These calculated values have been blurred a little, so none is exact

The Si_La substitutional defect and F at a site normally held by O on neighbouring sites in hexagonal La2O3 (P-3m1) was studied in approximate HSE06 (remark: some electrons of F_O–Si_La(-5) may be the host's own; F_O–Si_La(-5) may not be converged; the host may rearrange around F_O–Si_La(-5)), where its 0/-5 thermodynamic level (from VBM) equals 4.76 eV.
Within approximate HSE06, Cd substituting for In next to a P atom occupying an In site in zinc-blende InP is found to have a location of ε(+1/0) above the valence band edge of 1.06 eV.